Surrogate-model predictions

We ran ML-estimated HSE06 on the complex formed by substitutional manganese on the gallium site and substitutional manganese on the gallium site (Mn_{Ga}–Mn_{Ga}) in hexagonal gallium(III) nitride and found that its binding energy (positive if they attract) (Mn_Ga(0) + Mn_Ga(0) → Mn_Ga–Mn_Ga(0)) is 0.56 eV.
We ran estimated HSE06 on the complex formed by substitutional copper on the carbon site and substitutional boron on the silicon site (Cu_{C}–B_{Si}) in 4H-silicon carbide and found that its binding energy (positive if they attract) (B_Si(0) + Cu_C(+2) → B_Si–Cu_C(+2)) is 2.34 eV.
We ran ML-HSE06 on the complex formed by interstitial potassium and substitutional sulfur on the oxygen site (K_{i}–S_{O}) in baddeleyite-type hafnia and found that its binding energy (positive if they attract) (S_O(0) + K_i(-1) → S_O–K_i(-1)) is 0.51 eV.
We ran ML-estimated HSE06 on the complex formed by the gallium vacancy and substitutional scandium on the gallium site (V_{Ga}–Sc_{Ga}) in IGZO (InGaZnO4) (P2/m) (an ordered alloy) and found that its binding energy (positive if they attract) (Sc_Ga(0) + v_Ga(0) → Sc_Ga–v_Ga(0)) is 0.22 eV.
When Be on Al's site next to La on Al's site in wurtzite AlN (P63mc) is calculated with surrogate HSE06, the binding energy (positive if they attract) (Be_Al(0) + La_Al(+2) → Be_Al–La_Al(+2)) is 0.9 eV.
We ran ML-predicted HSE06 on the complex formed by substitutional manganese on the gallium site and a gallium-on-arsenic antisite defect (Mn_{Ga}–Ga_{As}) in cubic gallium(III) arsenide and found that its binding energy (positive if they attract) (Ga_As(0) + Mn_Ga(-1) → Ga_As–Mn_Ga(-1)) is 0.93 eV.
When the complex formed by an oxygen interstitial and substitutional niobium on the silicon site (O_{i}–Nb_{Si}) in quartz (silicon dioxide) (P3_221) is calculated with surrogate HSE06, the binding energy (positive if they attract) (Nb_Si(+1) + O_i(-2) → Nb_Si–O_i(-1)) is 4.07 eV.
When the complex formed by substitutional antimony on the aluminum site and substitutional calcium on the aluminum site (Sb_{Al}–Ca_{Al}) in theta-aluminum oxide is calculated with ML-HSE06, the binding energy (positive if they attract) (between neutral defects) is 3.46 eV.